Learned estimates of DFT results for possibly hypothetical materials (not first-principles results).

With ML-r2SCAN+rVV10, we obtain for Co1 Li3 Se8 [No. 12] a formation energy of -0.6 eV/atom.
Calculations on O5 Sn8 Ta2 [No. 4] with ML-r2SCAN yield a formation energy of -1.3 eV/atom.
Calculations on F16 La7 O16 Zn1 [No. 147] with ML-r2SCAN+rVV10 yield a formation energy of -2.9 eV/atom.
With ML-HSE06+D3, we obtain for Cu2ZnTiS4 [I-42m] a formation energy of -0.9 eV/atom.